crystal; functional; remark; static dielectric constant
a-(Al₂O₃)₀.₂₃₃(ZnO)₀.₃₈₇(SnO₂)₀.₂₈(In₂O₃)₀.₁; ML-r2SCAN meta-GGA; a learned potential made the glass; 12
a-(B₂O₃)₀.₈₅(Sc₂O₃)₀.₁₅; ML-r2SCAN meta-GGA; a learned potential made the glass; 5.2